These notes report only estimates from a machine-learned model of what the named methods would give, not calculations or measurements. Some random noise has been added.

Our ML-estimated HSE06 estimate of the binding energy (positive if they attract) (between neutral defects) for a substitutional tin atom adjacent to a substitutional lithium atom in diamond-cubic germanium is 0.8 eV.
What does ML-estimated r²SCAN give for the work of separation (relaxed, with the impurity staying on whichever surface gives the lower energy) of Ru(0001) bonded to MoO2(100) with Si at a dose of 1.1e15 cm^-2 in between (remark: not checked against measurements)? 1.7 J/m^2.
Evaluating the binding energy (positive if they attract) (between neutral defects) for the (Sb_{As} + Clᵢ) complex in zinc-blende gallium(III) arsenide (F4̄3m, cubic) with ML-estimated HSE06 gives about 0.7 eV.
According to ML-estimated r²SCAN, the interface segregation energy (lowest-energy interface site minus semiconductor bulk site) for C on the Si sublattice at the Si(111) face beneath a layer of Ni3Sn4 (remark: an idealized interface) equals -0.8 eV.
If ML-estimated HSE06 is used for the vacancy-centred B4V cluster in silicon, the resulting total binding energy (neutral cluster relative to all its separate neutral parts, positive if bound) is 2.5 eV.
Result for a pair made of a Si vacancy and a N self-interstitial in β-Si3N4 (P63/m), ML-estimated HSE06 level, binding energy (positive if they attract) (between neutral defects): 5.97 eV.
For a system consisting of Pb(001) on WSi2(110) with 5.0 atoms of H per square nanometre between them (remark: not checked against measurements), the ML-estimated r²SCAN film-substrate work of separation (including relaxation, with the impurity remaining on the surface where it is more stable) is about 0.72 J/m^2.
Next is As on Ge's site next to interstitial Au in zinc-blende SiGe (F-43m, an ordered alloy), where ML-estimated HSE06 puts the pair binding energy for neutral defects (isolated defects minus complex) at 0.7 eV.
ML-estimated HSE06 puts the association energy for neutral pair from neutral constituents (positive means attraction) for the Hᵢ–Naᵢ pair in zinc-blende SiGe (ordered alloy structure) at 0.9 eV.
